Output of a DFT surrogate (not simulated directly):

ML-r2SCAN+rVV10 predicts that germanium-arsenic glass (29 at.% Ge and 71 at.% As) (remark: a learned potential made the glass) has a dens. of 4.9 g/cm3.
ML-r2SCAN+rVV10 predicts that monoclinic Li2Ca2GaSbAs2(1 3 -1) surface (space group No. 15) has an E_vac − E_VBM of 3.8 eV.
ML-DFT (r2SCAN) gives tetragonal Cu9SbAs2S12 (space group No. 121) an estimated band gap E_g of 0.0 eV.
ML-r2SCAN+rVV10 predicts that Sr2GaO3Br (space group P4/nmm) has a modulus of rigidity (G) of 38 GPa.
ML-DFT (r2SCAN) gives a CaSr gate on amorphous SiO2 (remark: a learned potential made the glass; this method failed a lab check) a metal gate effective work function of 2.9 eV.
ML-r2SCAN+rVV10 predicts that the ZnPSe3 homobilayer (remark: this method failed a lab check) has a work of separation of 0.26 J/m².
ML-hybrid DFT (HSE06) gives a cadmium vacancy in orthorhombic ordered Mg0.5Cd0.5Se (space group No. 31) (remark: further charges may be stable) a (0/-) defect level above the top of the valence band of 1.0 eV.
ML-r2SCAN+rVV10 with HSE06 band edges predicts that the BAs (110) (F-43m)/LaOBr (001) (P4/nmm) heterojunction has an E_v(film) - E_v(substrate) of 2.3 eV.